crystalline TaAlN2/a-ZrO2 by ML-r²SCAN (remark: a learned potential made the glass; this method failed a lab check) → effective work function 3.90 eV
Li7IrO6 [R3] by ML-r²SCAN → average electron effective mass 13.1 m₀
SrPt [Cmcm] by ML-r²SCAN → bulk resistivity at room temperature 30.0 uOhm cm
GeTb2Se4 [P2/m], (001) surface by an ML model of the study of adsorption in HSE06+D4 (starting from r2SCAN+rVV10's structures) → S* adsorption energy ΔE_ads (hybrid DFT, HSE06+D4) 0.37 eV